Rough figures, taken from calculations and perturbed at random

{"compound": "GaN", "system": "cadmium–iron defect pair (CdGa–FeGa)", "method": "approximate HSE06", "binding energy (positive if they attract) (between neutral defects) [eV]": 0.59}
{"compound": "monoclinic HfO2", "space_group": "P21/c", "system": "Nb on Hf's site next to a vacancy of Hf", "method": "approximate HSE06", "remark": "the host may rearrange around Nb_Hf–v_Hf(+1); Nb_Hf–v_Hf can rearrange into a lower defect", "transition level above valence band (+1/-3) [eV]": 1.18}
{"compound": "Si", "system": "substitutional tellurium (TeSi)", "method": "approximate HSE06", "transition level above valence band (+2/+1) [eV]": 0.73}
{"compound": "α-Al₂O₃", "system": "magnesium–titanium defect pair (MgAl–TiAl)", "method": "approximate HSE06", "binding energy (positive if they attract) (Mg_Al(0) + Ti_Al(+1) → Mg_Al–Ti_Al(+1)) [eV]": -0.51}